Output of a DFT surrogate

When the F6 Sn1 Zr1(110) surface (space group No. 225) (from the bulk band edges) is calculated with ML-r2SCAN, the IP is 7.60 eV. We ran ML-r2SCAN on the (103) surface of AgSc2O2(PO4) (space group P-1) (from the bulk band edges) and found that its IP is 6.19 eV. We ran ML-HSE06 on the Al1 Rb1 Te2(100) surface (space group No. 140) (from the bulk band edges) and found that its IP is 5.76 eV. When the As1 Ni2 S4 Si1(011) surface (space group No. 7) (from the bulk band edges) is calculated with ML-HSE06, the IP is 5.98 eV. When the Ga35 N39 Rb3 Re1 Ru1(10-2) surface (space group No. 2) (from the bulk band edges) is calculated with ML-HSE06, the IP is 4.15 eV. When the Te2 Tl2 Zn1(141) surface (space group No. 72) (from the bulk band edges) is calculated with ML-r²SCAN+rVV10, the IP is 4.52 eV. We ran ML-r2SCAN on the O2 Sn1(001) surface (space group No. 12) (from the bulk band edges) and found that its IP is 8.36 eV. When the Be1 P4 Zn1(010) surface (space group No. 2) (from the bulk band edges) is calculated with ML-r2SCAN, the IP is 5.15 eV. When the Be7 Cu7 Fe5 Na3 O23(010) surface (space group No. 8) (from the bulk band edges) is calculated with ML-r²SCAN+U, the IP is 5.53 eV. We ran ML-r2SCAN on the Ba2 O8 Ti3(110) surface (space group No. 65) (from the bulk band edges) and found that its IP is 5.08 eV. We ran ML-HSE06 on the O4 Rh1 Sb1(110) surface (space group No. 109) (from the bulk band edges) and found that its IP is 7.85 eV. When the Al1 Sr1(100) surface (space group No. 216) (from the bulk band edges) is calculated with ML-r²SCAN+rVV10, the IP is 3.16 eV.